However they are worded, all statements below give machine-learned estimates of the named method's results, not calculations or measurements. Some random noise has been added.

At the ML-predicted r2SCAN level, the work of adhesion (energy per area to part the interface into relaxed surfaces, leaving the impurity where the energy is lower) for an interface holding F at a coverage of 0.18 ML between Au(001) and X2 oxyorthosilicate-type Y2SiO5(-111) (remark: not checked against measurements) is 1.24 J/m².
Entry for the interface between Zr(0001) and Ti-ended aluminium diboride-type TiB2(0001) containing 1.4e15 H atoms per square centimetre (remark: this method has passed no lab check, and failed one on pairs that react): ML-predicted r2SCAN+rVV10 relaxed separation work (lower of the values for leaving the impurity on the film or on the substrate) = 2.9 J/m².
If you need the impurity-modified work of separation for an overlayer of Au(111) on Pd-ended delafossite-type PdCoO2(0001) with O impurities at 8.3e14 cm⁻² at the buried interface (remark: not checked against measurements), ML-predicted r2SCAN gives 0.4 J/m2.
For reference, the ML-predicted r2SCAN relaxed film-substrate work of separation for the Sb(0001)/S-ended 211 MAX-type Ti2SC(0001) junction incorporating 2.8 atoms of B per square nanometre (remark: not checked against measurements) is about 0.2 J/m².
Evaluating the work of separation (relaxed separated slabs minus the joined interface, per unit area, with the impurity on its preferred side) for Au(001) on rock salt-type NaF(001) with a sheet density of 6.7e14 B atoms per cm² trapped beneath the film (remark: this method failed a lab check: a work of adhesion's change between two substrates) with ML-predicted r2SCAN+rVV10 gives 0.7 J/m2.
Within ML-predicted r2SCAN, the relaxed work of separation for Sc(0001) deposited over an amount of Zr equivalent to 0.80 ML on sinoite-type Si2N2O(110) (remark: not checked against measurements) comes to 2.5 J/m2.
